# Output of a DFT surrogate for possibly hypothetical materials (not simulated directly)

[ML-r2SCAN] La3NdO6 (R-3): Poisson ratio (ν) = 0.340
[ML-r2SCAN] La6Al4Ga3Si2As12 (P-3m1): ε_2 at 2 eV excluding the intraband (Drude) term = 7.6
[ML-HSE06] C6H11N15O6 (P-1): estimated smallest direct gap including spin–orbit coupling (SOC) = 3.43 eV
[ML-r2SCAN] Ba8ScSn2 (C2/m): volume = 47.8 Å3/atom
[ML-r2SCAN+rVV10] LaGa3N4 (Cm): magnetic moment per atom = 0.000 μB/atom
[ML-r2SCAN] Hf3Ti13 (Amm2): L* (CIELAB colour) = 81.4
[ML-r2SCAN+rVV10] Na8SiSb4 (Fd-3m): max. phononic bandgap width = 68 1/cm
[ML-r2SCAN] Ti3O2 (R-3c): ε_2 at 1.5 eV excluding the intraband (Drude) term = 24.0
[ML-r2SCAN with HSE06 band edges] Sn(TeO3)2 (P21/c), O vacancy defect, in the growth that favours it most (remark: further charges may be stable): formation energy (charge +1, Fermi level at VBM) = -0.53 eV
[ML-r2SCAN+U] Li2CeMnSnO5 (P-1): conduction-band effective mass along c = 1.20 m₀
[ML-r2SCAN+rVV10] P63/mmc AlTi4N3(0001)/P4/nmm TaMoN(001) stack: Φ(AlTi4N3) − Φ(TaMoN) = 2.20 eV
[ML-r2SCAN shifted to the HSE06 gap] ZrTiRh2Bi2 (Fmmm): ideal solar cell efficiency for a 0.5 μm thick absorber with direct absorption only = 22.0 %